ML-r²SCAN predicts that WCu<sub>23</sub>Ga<sub>7</sub>Ti<sub>3</sub>(001) surface (Cm) has a surface energy per unit area of 1.48 J m⁻². ML-r²SCAN predicts that amorphous Si51Al49 oxynitride with 11% N (remark: a learned potential made the glass) has an estimated energy gap including band tails of 3.84 eV. ML-r²SCAN gives ZrZn8Si7Sb4As12 (P1) a static dielectric constant of 14.4. ML-PBEsol+U predicts that copper(II) tungstate (Amm2) has a static dielectric constant of 26.7. ML-r2SCAN+rVV10 predicts that Fm-3m Au(110) on R-3 Pd20Te7(01-12) (remark: this method failed a lab check) has a work of separation of 2.23 J m⁻². ML-r2SCAN+rVV10 predicts that tetragonal YSi<sub>2</sub>(101) on a SrZn<sub>2</sub>P<sub>2</sub>(10-11) substrate (remark: this method failed a lab check) has a work of separation of 0.97 J m⁻². ML-r2SCAN+rVV10 gives monolayer HfS2 on Zn(0001) a work of separation without relaxation of 0.47 J m⁻². ML-r2SCAN on a learned potential's paths predicts that O vacancy diffusion in YBiO<sub>3</sub> (C2/c) (ion charge: -2, path: the easiest) has a barrier height for migration of 0.56 eV. ML-r2SCAN+rVV10 gives amorphous gallium zinc germanium oxide (Zn/(Ga+Zn+Ge) = 0.31, Ge/(Ga+Zn+Ge) = 0.27) (remark: a learned potential made the glass) a formation energy relative to the pure elements of -1.81 eV atom⁻¹. ML-r²SCAN gives Sr<sub>6</sub>Na<sub>6</sub>Sb<sub>4</sub>AsP (P4/nmm) a κ<sub>L</sub> (avg., isotopically pure, 300 K, r2SCAN-BTE) of 1.30 W/m·K. ML-r²SCAN predicts that Hf<sub>2</sub>ScBaC<sub>4</sub>(001) surface (C2/m) has a surface energy per unit area of 0.43 J m⁻². ML-r²SCAN gives SrCoLa<sub>6</sub> (C2/m) a plasma frequency of 2.16 eV. ML-r²SCAN predicts that ordered Cd<sub>0.75</sub>Zn<sub>0.25</sub>O<sub>2</sub>(2-1-16) surface (R-3) has a surface energy per unit area of 0.76 J m⁻². ML-r²SCAN predicts that Sc2VZn6 (P-1) has a plasma frequency of 2.40 eV. ML-HSE06 gives FrNSe<sub>2</sub>O<sub>4</sub>F<sub>2</sub>(10-1) surface (P2<sub>1</sub>/c) (from the bulk band edges) an ionization potential (IP) of 8.22 eV. ML-HSE06 + spin-orbit coupling predicts that the junction between Al<sub>0.4375</sub>Ga<sub>0.5625</sub>As<sub>0.75</sub>P<sub>0.25</sub> and In<sub>0.6875</sub>Ga<sub>0.3125</sub>As<sub>0.5</sub>P<sub>0.5</sub> on a (001) GaAs substrate (remark: this method failed a lab check) has a valence band lineup (Al<sub>0.4375</sub>Ga<sub>0.5625</sub>As<sub>0.75</sub>P<sub>0.25</sub> measured from In<sub>0.6875</sub>Ga<sub>0.3125</sub>As<sub>0.5</sub>P<sub>0.5</sub>) of -0.27 eV. ML-HSE06 + spin-orbit coupling gives CdS0.5Se0.5/Al0.5625Ga0.4375Sb on In0.3Ga0.7As(001) (remark: this method failed a lab check) a valence band lineup (CdS<sub>0.5</sub>Se<sub>0.5</sub> measured from Al<sub>0.5625</sub>Ga<sub>0.4375</sub>Sb) of -1.74 eV. ML-r²SCAN gives BeZn<sub>2</sub>MgS<sub>4</sub>(103) surface (I-4) a surface energy per unit area of 0.69 J m⁻². ML-HSE06 gives Pb<sub>2</sub>USrBa<sub>3</sub>O<sub>11</sub> (P2<sub>1</sub>/c) an electronic contribution to the dielectric constant of 4.40. ML-r²SCAN gives Ag<sub>3</sub>POS<sub>3</sub> (Cmc2<sub>1</sub>) (remark: without LO-TO splitting) an ω<sub>max</sub>(Γ) of 952 cm-1. ML-r²SCAN gives Ni<sub>2</sub>Ge on GaP(100) an interfacial energy of 1.00 J m⁻². ML-r2SCAN+rVV10 with HSE06 band edges predicts that a film of TiAl(110) on rhombohedral Ga<sub>2</sub>O<sub>3</sub>(0001) (remark: this method failed a lab check) has an n-type Schottky barrier of 0.61 eV. an ML model of a dielectric-dependent hybrid + spin-orbit coupling predicts that the junction between SrTiO<sub>3</sub> and CaHf<sub>0.25</sub>Ti<sub>0.75</sub>O<sub>3</sub> on a (001) LSAT substrate (remark: this method failed a lab check) has a conduction band lineup (CaHf<sub>0.25</sub>Ti<sub>0.75</sub>O<sub>3</sub> measured from SrTiO<sub>3</sub>) of 0.25 eV. ML-r²SCAN predicts that Ni<sub>13</sub>Re<sub>5</sub>Al<sub>3</sub>Ti<sub>8</sub>As<sub>7</sub> (P-3) has a rigidity modulus of 86 GPa.